trigonal RaAu8S16 [P-3m1, #164]; ML-r2SCAN+rVV10; vibrational free energy F_vib at T = 298 K: -23 meV/atom
monoclinic Ti2Cr3O8 [C2/m, #12]; ML-DFT (r2SCAN); vibrational free energy F_vib at T = 298 K: 59 meV/atom